Machine-learned estimates follow: all values approximate what the named method would give, and none is a calculation or measurement. Some random noise has been added.

Based on ML-estimated HSE06, the neutral complex binding energy for SiGe, ordered as zinc blende (the real alloy is random) containing an extra Ta atom between lattice sites and interstitial Au as nearest neighbours is estimated at 1.0 eV.
Note on a pair of adjacent defects in SiGe comprising Sb substituting for Ge and substitutional Ba on the Ge site: binding energy (energy released when two neutral defects form a neutral pair) with ML-estimated HSE06 is 1.2 eV.
The ML-estimated HSE06 result for the defect binding energy (pair and separate parts all uncharged, positive means bound) of the H interstitial next to a single Ta interstitial in silicon is 1.65 eV.
Evaluating the binding energy (drop in energy from two distant neutral defects to one neutral pair) for the 1NN complex of a single Sn atom replacing Ge with Be on the Ge sublattice in SiGe with ML-estimated HSE06 gives about 0.2 eV.
For Hf at an interstitial site attached to a monovacancy with four In substituted in its first shell in silicon, ML-estimated HSE06 gives the trapping energy (energy released when the neutral cluster binds one more neutral interstitial) as about 0.8 eV.
Applied to Pd at a site normally held by Ge and an extra Mn atom between lattice sites on neighbouring sites in SiGe, ordered as zinc blende (the real alloy is random) (remark: all defects neutral), ML-estimated HSE06 gives the pairwise binding energy as 1.9 eV.
